Predictions of a model fitted to DFT for possibly hypothetical materials (not calculations).

We ran ML-r²SCAN on a (10-10)-oriented surface of Pt1 Ta2 Zn3 (P63/mmc) and found that its E_ads of OH (r2SCAN) is -2.1 eV.
When the (0001) surface of Cr3V2Ge3 (P63/mcm) is calculated with ML-r²SCAN, the hydrogen adsorption energy calculated with the r²SCAN functional is -0.8 eV.
When a (111)-oriented surface of K2 Mo2 Se8 V1 (Fmmm) is calculated with ML-RPBE, the DFT-RPBE CO adsorption energy is -0.3 eV.
We ran ML-RPBE on a (010)-oriented surface of Ir4 O32 Pd1 Pt3 Ru8 (Pmm2) and found that its DFT-RPBE OH adsorption energy is 0.7 eV.
When a (001)-oriented surface of Ac1 C4 Ge3 Hf1 Nb3 (P-4m2) is calculated with an ML model of the study of adsorption in HSE06 (starting from r²SCAN's structures), the oxygen adsorption energy calculated with the HSE06 hybrid functional is -0.4 eV.
When a (0001)-oriented surface of Cd2 Cr3 S8 Sc1 (R-3m) is calculated with ML-r²SCAN, the hydrogen adsorption energy calculated with the r²SCAN functional is 0.0 eV.
We ran ML-RPBE on the (310) surface of Ba5Au2O2 (P4/mbm) and found that its DFT-RPBE CO adsorption energy is -0.8 eV.
When a (0001)-oriented surface of Ag7 Ga2 (P-31m) is calculated with ML-RPBE, the DFT (RPBE) adsorption energy for H* is 0.4 eV.